Estimates, from a fitted model

For each compound: ML-estimated thermal conductivity λ [W/(cm K)]; ML-estimated modulus of elasticity [GPa]; ML-estimated bulk modulus [GPa]
F₆GeMn: 0.0281 49.1 18.6
Cu3NbS3.31O0.69 (space group P-43m): 0.0271 65 46.9
CdFPbLaS3: 0.0089 71 55
PbSe₂Sn (space group Pnma): 0.0063 48.2 37.7
MgO₃Zr: 0.073 239 161
SrGe2N2O2: 0.0460 129 94
CaFe₀.₁₄Co₁.₈₆As₂ (space group I4/mmm): 0.122 110 69
Be₄Sb₅Sr₂Tl: 0.0225 70 50
OTe: 0.0432 58 33.5
Ca3GaSb3: 0.0148 59 41.3
Li0.6Sn1.9Pt0.1As2: 0.0270 62 44.9
Sr₀.₉₂Ca₀.₀₈CO₃: 0.0113 74 62
Cl₃Cr₃Nb₄O₁₃: 0.0295 125 76
HCo2F7: 0.0251 54 29.6
AsHfRh: 0.0480 210 185
Ba₀.₀₄Pb₀.₉₆I₂: 0.0053 18.3 15.1
Mn₀.₉₂Mg₀.₀₈SO₃: 0.0239 68 61
DyFO: 0.051 188 143
CdH₂SSc: 0.0270 94 60
Al₃LiS₆Sr (space group Cc): 0.0132 59 40.0
NiSbSn: 0.323 116 100
CSeSI2: 0.0111 16.5 13.1
Yb0.05La0.95Zn4: 0.160 89 69
Gd0.67Sc1.33S3: 0.0169 97 82
As₅Nd₃Zr (space group P6₃/mcm): 0.066 119 84
BrFe (space group F4̄3m): 0.0307 29.6 24.1
Cl₆InNa₃: 0.0109 22.4 18.9
SrAg2SnSe4: 0.00494 36.9 36.7
CaSn2As2: 0.0217 76 48.9
InKS₇Ta₂: 0.0101 38.1 25.0
Ag₅Se₃Tl: 0.00207 34.2 49.1
Co₅Er₃O₁₂: 0.059 235 199